Estimates, from a fitted model

For each compound: ML-estimated bulk modulus [gigapascals]; ML-estimated modulus of rigidity [GPa]; ML-estimated atomic volume Ω [Å³]; ML-estimated Young's modulus [gigapascals]; ML-estimated Debye temperature θ_D [K]
GeBrO 17, 12.1, 23, 29.7, 185
EuReH9 30, 20.8, 9.6, 52, 301
Ba0.8793Rb0.0977Sr0.027V1.013Si1.985O7 100, 52, 13.0, 136, 492
Bi0.04Sc0.96HS2 38, 20.2, 18.6, 51, 312
Ag3NdSb2 67, 24.8, 23, 67, 199
MnIn2 52, 35.3, 21, 89, 243
Ni3O 180, 65, 10.1, 173, 385
YRhO3 200, 84, 11.3, 216, 472